Machine-learning estimates, not calculations

formula & theory & remark & work of separation [J/m²] \\
\hline
Pt3Sn(111) on PdSi(011) (MnP structure) & estimated r2SCAN+rVV10 & this method has passed no lab check, and failed one on pairs that react & 3 \\
rhombohedral RbSmS2 (10-14) covered by monoclinic MoO2 (10-1) & estimated r2SCAN+rVV10 & this method failed a lab check: work of separation & 0.6 \\
face-centered cubic Pt (111) covered by cubic ZrRh3 (100) & estimated r2SCAN+rVV10 & - & 5 \\
Fm-3m Co(111) on P42/nmc HfO2(001) & estimated r2SCAN+rVV10 & this method failed a lab check: work of separation & 1.4 \\